According to ML-r²SCAN+rVV10, the (210) surface of Al2NiIn [Fm-3m] has a surface energy per unit area of 0.83 J m-2.
At the ML-r²SCAN+rVV10 with HSE06 band edges level, Rh(001) on Cu2O(111) (cuprite structure) shows an n-type SBH of 1.13 eV.
According to ML-r²SCAN+rVV10, Mo(110) bonded to WSi2(110) (remark: this method failed a lab check) has an ideal work of separation (W_sep) of 5.01 J m-2.
At the ML-r2SCAN level, K4LiMgTiRhAs4 [#23] shows a rigidity modulus of 16.7 GPa.
According to ML-r²SCAN+rVV10, glassy Ta0.6Hf0.2Al0.2O2.2 (remark: a learned potential made the glass) has a Young's modulus (Y) of 106 GPa.
According to ML-r²SCAN+rVV10, a hexagonal MoS2(0001)/orthorhombic LaYO3(110) stack, lattice match 2 (remark: this method failed a lab check) has a separation work of 0.39 J m-2.
At the ML-r2SCAN level, ScAlGeO5 (121) [#55] shows a surface energy per unit area of 1.40 J m-2.
At the ML-r2SCAN level, Sr2GdNb2BrF16 [#11] shows a low-frequency dielectric constant of 9.9.